Estimated by a model fitted to DFT

crystal; space group; system; functional; result
m-hafnium oxide; -; iron interstitial complexed with a nitrogen atom occupying an oxygen lattice site; estimated HSE06 hybrid DFT; E_b (N_O′ + Feᵢ•• -> (N_O–Feᵢ)•, isolated defects minus complex) 1.41 eV
2H-tungsten disulfide; -; sodium interstitial complexed with a hafnium atom occupying a tungsten lattice site; surrogate HSE06 hybrid DFT; E_b (Fermi level at the valence band maximum, isolated defects minus complex) 0.38 eV
zincblende Si₀.₅Ge₀.₅; -; germanium vacancy defect complexed with an indium atom occupying a silicon lattice site, modeled as an ordered alloy; ML-HSE06 hybrid DFT; E_b (Fermi level at the valence band maximum, isolated defects minus complex) 1.5 eV
ordered Hf₀.₅Zr₀.₅O₂; Pc; potassium interstitial complexed with an oxygen vacancy defect, modeled as an ordered alloy; estimated HSE06 hybrid DFT; E_b (Fermi level at the host's own trapped hole's level, isolated defects minus complex) 0.14 eV
GaSb (gallium antimonide); -; iron interstitial complexed with a gallium antisite on the antimony site; surrogate HSE06 hybrid DFT; E_b (neutral pair from neutral constituents, isolated defects minus complex) 1.02 eV
rutile tin dioxide; -; tin vacancy defect complexed with a tungsten atom occupying a tin lattice site; ML-HSE06 hybrid DFT; E_b (neutral pair from neutral constituents, isolated defects minus complex) 3.78 eV
h-BN; P63/mmc; C on N's site next to Sc on B's site; ML-HSE06 hybrid DFT; E_b (neutral pair from neutral constituents, isolated defects minus complex) 0.22 eV
α-alumina; R3̄c; chromium interstitial complexed with a germanium atom occupying an aluminum lattice site; estimated HSE06 hybrid DFT; E_b (neutral pair from neutral constituents, isolated defects minus complex) 1.68 eV
cubic yttrium oxide; -; tantalum atom occupying an yttrium lattice site complexed with a chlorine atom occupying an oxygen lattice site; estimated HSE06 hybrid DFT; E_b (neutral pair from neutral constituents, isolated defects minus complex) 0.93 eV
α-quartz silica; P3₂21; yttrium atom occupying a silicon lattice site complexed with a germanium atom occupying a silicon lattice site; ML-predicted HSE06 hybrid DFT; E_b (Ge_Si× + Y_Si• -> (Ge_Si–Y_Si)•, isolated defects minus complex) 0.28 eV
α-tin monoxide; -; manganese atom occupying a tin lattice site complexed with an aluminum atom occupying a tin lattice site; ML-estimated HSE06 hybrid DFT; E_b (Fermi level at the conduction band minimum, isolated defects minus complex) 0.05 eV
diamond cubic Si; Fd-3m; interstitial Fe next to interstitial Fe; estimated HSE06 hybrid DFT; E_b (neutral pair from neutral constituents, isolated defects minus complex) 0.35 eV
4H-silicon carbide; P6₃mc; zirconium atom occupying a carbon lattice site complexed with an oxygen atom occupying a carbon lattice site; ML-HSE06 hybrid DFT; E_b (O_C× + Zr_C× -> (O_C–Zr_C)×, isolated defects minus complex) 1.55 eV
zinc-blende GaAs; F-43m; F on As's site next to Zn on Ga's site; estimated HSE06 hybrid DFT; E_b (F_As× + Zn_Ga′ -> (F_As–Zn_Ga)′, isolated defects minus complex) 0.5 eV
AlN (aluminum nitride); -; chlorine interstitial complexed with a titanium atom occupying an aluminum lattice site; ML-estimated HSE06 hybrid DFT; E_b (Ti_Al• + Clᵢ• -> (Ti_Al–Clᵢ)••, isolated defects minus complex) -0.16 eV
cubic diamond (carbon); -; hydrogen interstitial complexed with substitutional strontium; ML-predicted HSE06 hybrid DFT; E_b (Sr_C× + Hᵢ• -> (Sr_C–Hᵢ)•, isolated defects minus complex) 3.61 eV
ceria (CeO2); Fm-3m; N on O's site next to Sn on Ce's site; estimated HSE06 hybrid DFT; E_b (neutral pair from neutral constituents, isolated defects minus complex) 0.49 eV
beta-Si3N4; P63/m; In on Si's site next to Re on Si's site; estimated HSE06 hybrid DFT; E_b (Fermi level in the middle of the gap, isolated defects minus complex) 0.67 eV
rutile GeO2; P42/mnm; Fe on Ge's site next to Si on Ge's site; ML-estimated HSE06 hybrid DFT; E_b (Fermi level in the middle of the gap, isolated defects minus complex) 0.1 eV
cubic boron arsenide; F4̄3m; titanium atom occupying a boron lattice site complexed with a phosphorus atom occupying an arsenic lattice site; ML-estimated HSE06 hybrid DFT; E_b (P_As× + Ti_B× -> (P_As–Ti_B)×, isolated defects minus complex) 0.39 eV
CuAu-I ordered InGaAs2; P-4m2; Na on Ga's site next to S on As's site, an ordered alloy; ML-estimated HSE06 hybrid DFT; E_b (Na_Ga′′ + S_As• -> (Na_Ga–S_As)′, isolated defects minus complex) 1.17 eV
rutile titanium dioxide; -; nitrogen atom occupying an oxygen lattice site complexed with a boron atom occupying a titanium lattice site; ML-estimated HSE06 hybrid DFT; E_b (B_Ti′ + N_O•••• -> (B_Ti–N_O)•••, isolated defects minus complex) 1.9 eV
A-lanthanum oxide; -; strontium atom occupying a lanthanum lattice site complexed with a carbon atom occupying an oxygen lattice site; ML-estimated HSE06 hybrid DFT; E_b (C_O• + Sr_La′ -> (C_O–Sr_La)×, isolated defects minus complex) 0.37 eV
GaN (gallium nitride); -; tungsten atom occupying a gallium lattice site complexed with a sulfur atom occupying a nitrogen lattice site; ML-predicted HSE06 hybrid DFT; E_b (S_N• + W_Ga••• -> (S_N–W_Ga)••••, isolated defects minus complex) -1.85 eV